Ac3MgInPbS8 [P3]
functional: ML-r2SCAN+rVV10
remark: without LO-TO splitting
highest Γ-point phonon frequency: 341 cm⁻¹

MgBiSe2Cl [P21/m]
functional: ML-HSE06+D3
remark: without LO-TO splitting
highest Γ-point phonon frequency: 315 cm⁻¹

SrMg [Pm-3m]
functional: ML-r²SCAN
remark: without LO-TO splitting
highest Γ-point phonon frequency: 155 cm⁻¹

Ca4MnPtO8 [Cmmm]
functional: ML-r2SCAN+U
remark: without LO-TO splitting
highest Γ-point phonon frequency: 742 cm⁻¹

FePO4 [P-1]
functional: ML-r2SCAN+U
remark: without LO-TO splitting
highest Γ-point phonon frequency: 1186 cm⁻¹

Cs6C32Te9 [Imm2]
functional: ML-r²SCAN
remark: without LO-TO splitting
highest Γ-point phonon frequency: 1511 cm⁻¹

NaIrF5 [I-4]
functional: ML-PBEsol+U
remark: without LO-TO splitting
highest Γ-point phonon frequency: 627 cm⁻¹

Pt4TeSe4 [P-3m1]
functional: ML-r²SCAN
remark: without LO-TO splitting
highest Γ-point phonon frequency: 227 cm⁻¹

BaSr2OsO6(O2) [P2/m]
functional: ML-r²SCAN
remark: without LO-TO splitting
highest Γ-point phonon frequency: 836 cm⁻¹

SmSbSe3 [R3m]
functional: ML-r2SCAN+rVV10
remark: without LO-TO splitting
highest Γ-point phonon frequency: 195 cm⁻¹

CuZnBeAlTe4 [I-4]
functional: ML-r²SCAN
remark: without LO-TO splitting
highest Γ-point phonon frequency: 430 cm⁻¹

MnHf10O2Ru8H8 [C2/m]
functional: ML-r2SCAN+rVV10
remark: without LO-TO splitting
highest Γ-point phonon frequency: 1286 cm⁻¹

Ba35LaBeO38 [P3m1]
functional: ML-r2SCAN+U
remark: without LO-TO splitting
highest Γ-point phonon frequency: 554 cm⁻¹

BaIr2B2 [I4/mmm]
functional: ML-r²SCAN
remark: without LO-TO splitting
highest Γ-point phonon frequency: 591 cm⁻¹

Ca4ZrTi3Sn4O20 [P-1]
functional: ML-PBE0
remark: without LO-TO splitting
highest Γ-point phonon frequency: 786 cm⁻¹

Bi4VSe7 [P-3m1]
functional: ML-r2SCAN+rVV10
remark: without LO-TO splitting
highest Γ-point phonon frequency: 207 cm⁻¹

NaCuF2 [R-3m]
functional: ML-r2SCAN+U
remark: without LO-TO splitting
highest Γ-point phonon frequency: 502 cm⁻¹

Sr2Ge3O8 [C2/m]
functional: ML-r2SCAN+U
remark: without LO-TO splitting
highest Γ-point phonon frequency: 725 cm⁻¹

WSnS4 [Amm2]
functional: ML-r2SCAN+rVV10
remark: without LO-TO splitting
highest Γ-point phonon frequency: 419 cm⁻¹

LiIn5Cl6 [P-1]
functional: ML-r2SCAN+rVV10
remark: without LO-TO splitting
highest Γ-point phonon frequency: 292 cm⁻¹

TlBe(SeO4)(OH) [P-1]
functional: ML-r²SCAN
remark: without LO-TO splitting
highest Γ-point phonon frequency: 3760 cm⁻¹

MgHg2O2 [R-3m]
functional: ML-r²SCAN
remark: without LO-TO splitting
highest Γ-point phonon frequency: 554 cm⁻¹

CaTiO3 [R-3]
functional: ML-r2SCANh
remark: without LO-TO splitting
highest Γ-point phonon frequency: 699 cm⁻¹

La2PtIn3 [P63/mmc]
functional: ML-r²SCAN
remark: without LO-TO splitting
highest Γ-point phonon frequency: 166 cm⁻¹